Estimates for ideal, clean interfaces

When Pmmn TaNi<sub>3</sub>(010)/P6<sub>3</sub>/mmc MoTe<sub>2</sub>(0001) is calculated with surrogate r2SCAN+rVV10 (remark: this method failed a lab check: work of separation), the work of separation per unit area is 1.81 J m⁻². We ran surrogate r2SCAN+rVV10 on RuAl(110) on CoSi(110) (FeSi structure) (remark: this method has passed no lab check, and failed one on pairs that react) and found that its interface separation energy is 3.79 J m⁻². When P4<sub>1</sub>32 Ta<sub>3</sub>Al<sub>2</sub>C(100)/Ia-3 Lu<sub>2</sub>O<sub>3</sub>(100) is calculated with surrogate r2SCAN+rVV10 (remark: this method failed a lab check: work of separation), the work of separation per unit area is 2.24 J m⁻². We ran surrogate r2SCAN+rVV10 on P63/mmc C(0001) on Cmcm TaB(010) and found that its work of separation per unit area is 1.66 J m⁻². When P4/nmm NaMgAs(001) on R-3m Ca2AsI(10-14) is calculated with surrogate r2SCAN+rVV10, the work of separation per unit area is 0.72 J m⁻². When Fddd RuAl<sub>2</sub>(001)/Cmc2<sub>1</sub> Si<sub>2</sub>N<sub>2</sub>O(110) is calculated with surrogate r2SCAN+rVV10, the work of separation per unit area is 2.05 J m⁻². When I4/mmm NbGa<sub>3</sub>(101)/Cmcm Hf<sub>3</sub>AlN(001) is calculated with surrogate r2SCAN+rVV10, the work of separation per unit area is 3.16 J m⁻². We ran surrogate r2SCAN+rVV10 on Pm-3m TmAu(100)/P-4m2 HgCdTe<sub>2</sub>(100) [zincblende (110)] (remark: this method failed a lab check: work of separation) and found that its work of separation per unit area is 2.01 J m⁻². When Pm-3m Ni<sub>3</sub>Ge(110)/P-4m2 InGaP<sub>2</sub>(112) [zincblende (110)] is calculated with surrogate r2SCAN+rVV10 (remark: this method failed a lab check: work of separation), the work of separation per unit area is 3.01 J m⁻². When R-3c LaAlO<sub>3</sub>(10-14)/P-4m2 Si<sub>3</sub>Ge(112) [diamond structure (110)] is calculated with surrogate r2SCAN+rVV10, the work of separation per unit area is 2.09 J m⁻². We ran surrogate r2SCAN+rVV10 on Pnnm OsSb<sub>2</sub>(010)/I4<sub>1</sub>/amd HfSiO<sub>4</sub>(110) and found that its work of separation per unit area is 0.3 J m⁻². We ran surrogate r2SCAN+rVV10 on Pm-3m HoHg(111)/P4<sub>2</sub>/mnm RuO<sub>2</sub>(100) and found that its work of separation per unit area is 4.95 J m⁻². When I4/m Nb5Se4(110) on Fm-3m Li2S(111) is calculated with surrogate r2SCAN+rVV10 (remark: this method failed a lab check: work of separation), the work of separation per unit area is 0.4 J m⁻². When Im-3m Mo(110)/P4<sub>2</sub>/mnm CoF<sub>2</sub>(110) is calculated with surrogate r2SCAN+rVV10 (remark: this method failed a lab check: work of separation), the work of separation per unit area is 1.38 J m⁻². We ran surrogate r2SCAN+rVV10 on Fm-3m ZrC(100)/P6<sub>3</sub>/mmc Hf(10-11) and found that its work of separation per unit area is 3.31 J m⁻². When Na(110) in contact with MoC(10−10) (tungsten carbide type) is calculated with surrogate r2SCAN+rVV10 (remark: this method has passed no lab check, and failed one on pairs that react), the interface separation energy is 1.78 J m⁻². We ran surrogate r2SCAN+rVV10 on Fd-3m LiZn(110) on I4/mmm In(001) and found that its work of separation per unit area is 1.52 J m⁻². When La(111) in contact with Al<sub>2</sub>O<sub>3</sub>(11−20) (corundum structure) is calculated with surrogate r2SCAN+rVV10 (remark: this method failed a lab check: a work of adhesion's change between two substrates), the interface separation energy is 1.62 J m⁻². When P2<sub>1</sub>/c MoO<sub>2</sub>(100)/Pm-3m LaMg(110) is calculated with surrogate r2SCAN+rVV10, the work of separation per unit area is 2.53 J m⁻². When Im-3m Mo(110) on R-3m KLaO2(10-14) is calculated with surrogate r2SCAN+rVV10 (remark: this method failed a lab check: work of separation), the work of separation per unit area is 0.96 J m⁻². When Fd-3m ZrW<sub>2</sub>(111)/Fm-3m NaI(100) is calculated with surrogate r2SCAN+rVV10 (remark: this method failed a lab check: work of separation), the work of separation per unit area is 0.84 J m⁻². When NiAl(110) on PtSi(011) (MnP structure) is calculated with surrogate r2SCAN+rVV10 (remark: this method has passed no lab check, and failed one on pairs that react), the interface separation energy is 2.44 J m⁻². When Cmcm Sr<sub>3</sub>Sn<sub>2</sub>O<sub>7</sub>(100)/Pnma CsPbBr<sub>3</sub>(010) is calculated with surrogate r2SCAN+rVV10, the work of separation per unit area is 0.85 J m⁻². We ran surrogate r2SCAN+rVV10 on I4/mmm In(001)/I4/mmm Ba<sub>2</sub>SnO<sub>4</sub>(001) (remark: this method failed a lab check: work of separation) and found that its work of separation per unit area is 0.63 J m⁻². When R-3m SrCN<sub>2</sub>(01-12)/R3c BiAlO<sub>3</sub>(11-20) is calculated with surrogate r2SCAN+rVV10, the work of separation per unit area is 1.42 J m⁻². When Rh(001) in contact with V-terminated SrVO<sub>3</sub>(001) (cubic perovskite type) is calculated with surrogate r2SCAN+rVV10 (remark: this method has passed no lab check, and failed one on pairs that react), the interface separation energy is 2.16 J m⁻². When Al3Sc(111) on ScB2(10−11) (aluminium diboride structure) is calculated with surrogate r2SCAN+rVV10 (remark: this method has passed no lab check, and failed one on pairs that react), the interface separation energy is 2.51 J m⁻². We ran surrogate r2SCAN+rVV10 on P6<sub>3</sub>/mcm Ti<sub>5</sub>Si<sub>3</sub>(10-10)/Fm-3m MgS(100) (remark: this method failed a lab check: work of separation) and found that its work of separation per unit area is 1.71 J m⁻². When P63/mmc Lu(0001) on Fm-3m NaCl(100) is calculated with surrogate r2SCAN+rVV10 (remark: this method failed a lab check: work of separation), the work of separation per unit area is 0.48 J m⁻². When P6/mmm SrPd<sub>5</sub>(10-10)/P4/mbm Ta<sub>3</sub>B<sub>2</sub>(111) is calculated with surrogate r2SCAN+rVV10, the work of separation per unit area is 4.78 J m⁻². When F-43m AlAs(110)/Cmce BaB<sub>2</sub>Se<sub>6</sub>(001) is calculated with surrogate r2SCAN+rVV10, the work of separation per unit area is 0.27 J m⁻². When P-4m2 InGaP<sub>2</sub>(112) [zincblende (110)]/R-3 CaSnO<sub>3</sub>(10-14) is calculated with surrogate r2SCAN+rVV10, the work of separation per unit area is 1.44 J m⁻².